ML-r2SCAN meta-GGA predicts that the (100) surface plane of CdCu$_3$O$_4$ (space group Pm-3n) (from the bulk band edges) has an ionisation energy of 4.33 eV.